Machine-learning estimates, not calculations

{"formula": "3C-SiC", "sg": "F-43m", "case": "(Cd_C–Pd_C) defect complex", "xc": "ML-HSE", "binding energy (positive if they attract) (Cd_C(0) + Pd_C(0) → Cd_C–Pd_C(0)) [eV]": 1.77}
{"formula": "alpha-quartz GeO2", "sg": "P3121", "case": "Fe on Ge's site next to Ti on Ge's site", "xc": "ML-estimated HSE", "binding energy (positive if they attract) (Fermi level at mid-gap) [eV]": 0.22}
{"formula": "monoclinic HfO2", "sg": "P21/c", "case": "W on Hf's site next to W on Hf's site", "xc": "ML-HSE", "remark": "shallow levels aren't counted", "transition level below conduction band (-2/-3) [eV]": 0.18}
{"formula": "theta-Al₂O₃", "sg": "C2/m", "case": "(Cl_O–Niᵢ) defect complex", "xc": "ML-predicted HSE", "binding energy (positive if they attract) (Cl_O(+1) + Ni_i(+1) → Cl_O–Ni_i(+2)) [eV]": -0.41}
{"formula": "β-Ga2O3", "sg": "C2/m", "case": "Mo on Ga's site next to Sn on Ga's site", "xc": "estimated HSE", "binding energy (positive if they attract) (Mo_Ga(+3) + Sn_Ga(+1) → Mo_Ga–Sn_Ga(+4)) [eV]": -1.07}
{"formula": "m-ZrO₂", "case": "(K_Zr–Nᵢ) defect complex", "xc": "ML-estimated HSE", "binding energy (positive if they attract) (K_Zr(-3) + N_i(-1) → K_Zr–N_i(-4)) [eV]": -0.02}
{"formula": "GaN", "case": "(Mg_Ga–Na_Ga) defect complex", "xc": "ML-HSE", "binding energy (positive if they attract) (Mg_Ga(-1) + Na_Ga(-2) → Mg_Ga–Na_Ga(-3)) [eV]": -1}
{"formula": "beta-Si₃N₄", "case": "(Mg_Si–Sn_Si) defect complex", "xc": "ML-HSE", "binding energy (positive if they attract) (Mg_Si(-2) + Sn_Si(0) → Mg_Si–Sn_Si(-2)) [eV]": -0.11}
{"formula": "SiO2", "sg": "P3221", "case": "H migration by the interstitial mechanism, α-quartz, charge -1", "xc": "ML-HSE", "migration barrier [eV]": 0.85}
{"formula": "Si", "case": "substitutional Ag neighboring a vanadium interstitial", "xc": "estimated HSE", "binding energy (positive if they attract) (Ag_Si(-1) + vanadium_i(0) → Ag_Si–vanadium_i(-1)) [eV]": 1.91}
{"formula": "cubic diamond (C)", "case": "(Ti_C–Cᵢ) defect complex", "xc": "ML-HSE", "binding energy (positive if they attract) (between neutral defects) [eV]": 2.56}
{"formula": "AlN", "case": "(La_Al–Si_N) defect complex", "xc": "ML-estimated HSE", "remark": "shallow levels aren't counted", "transition level above valence band (+2/+1) [eV]": 1.65}